Estimates, from a fitted model

For each compound: ML-estimated fundamental gap [eV]; ML-estimated bulk modulus [GPa]; ML-estimated Debye temperature θ_D [K]
CsLuGeSe4 2.2 21.4 160
SnSe1.94Mo0.06O6 4.1 31.0 280
AlN0.9O0.1 5.7 203 890
Cu1.576Ag0.394Zn0.98Sn0.09Si0.93Se4 1.9 69 260
Ba3Bi2Te0.85Se0.15O9 2.4 97 300
SiO1.95Se0.05 7.4 40.4 540
Rb0.95Cs0.05YS2 4.0 46.1 290
KDyGeS4 3.1 28.5 230
AlAs3O9 5.0 47.1 420
Y6SO12 5.5 148 490
cubic Ga0.85In0.15Sb [F-43m] 0.56 55 250
NaCdP 1.1 46.3 290
YAgTeO 2.0 72 230
AgCs3Se8Sn3 1.8 16.0 140
KRbBi8S13 1.1 34.6 180
BaLiSb3S6 1.9 28.4 220
Sr3BP3O12 7.7 84 480
hexagonal RbCuI0.75Cl2.25 [P6_3/mmc] 1.9 16.1 150
La3MgGaS7 [P63] 3.0 60 290
Ge0.42Pb0.58S 1.3 40.1 190
Ba4Zr3Se2S8 1.3 63 270
orthorhombic BaSrSiS4 [Ama2] 4.1 37.9 250
LiTa3(CrO3)4 1.9 155 480
La0.74Y0.26H3 2.1 69 420